Values estimated by a neural network (not calculations):

When the junction between In0.3125Ga0.6875N and Al0.6875Ga0.3125N on a (0001) In0.25Ga0.75N substrate is calculated with ML-HSE06 + spin-orbit coupling (remark: this method failed a lab check), the valence band offset (first layer relative to the second layer) is 0.45 eV. We ran ML-DFT (r2SCAN) on RaGeO3 (space group Pm-3m, No. 221) and found that its G is 105 GPa. We ran ML-r2SCAN+rVV10 on Ti3PtS4O4 (space group C2, No. 5) and found that its lattice contribution to the thermal conductivity at 300 K (directional average, single isotope per element, r2SCAN + BTE) is 9.5 W/mK. When Pb3Sn2GeLa6 (space group P-3m1, No. 164) is calculated with ML-r2SCAN+rVV10, the G is 27.7 GPa. We ran ML-r2SCAN with HSE06 band edges on Co replacing U in Li4UO5 (space group I4/m, No. 87) (under the most favorable growth conditions for the defect) (remark: further charges may be stable) and found that its formation energy (EF = Eg/2) is 2.55 eV. We ran ML-DFT (r2SCAN) on the (0001) facet of NaTaO2 (space group P6_3/mmc, No. 194) and found that its VBM depth below vacuum is 2.61 eV. We ran ML-r2SCAN+rVV10 on the (110) surface of ErBiTe (space group P4/nmm) and found that its work function Φ is 4.12 eV. We ran ML-DD-RSH-CAM on Si replacing Ga in CdGaPS (space group R3m, No. 160) (remark: further charges may be stable) and found that its (+/0) CTL above the VBM is 2.41 eV. When Fe6Co2SO6F11 (space group R3m) is calculated with ML-r2SCAN+U and HSE06, the clamped-ion dielectric permittivity ε(∞) is 3.24. When amorphous Ge53Co27Zn20 oxide is calculated with ML-r2SCAN+rVV10 (remark: a learned potential made the glass), the Young's modulus is 73 GPa. We ran ML-DFT (r2SCAN) on Y2ZnGa9 (space group P4/mmm, No. 123) and found that its predicted band-gap energy is 0.00 eV. When Sn(100) deposited on LiNbO3(11−20) (lithium niobate structure) is calculated with ML-r2SCAN+rVV10 with HSE06 band edges, the barrier height ΦBn is 0.65 eV.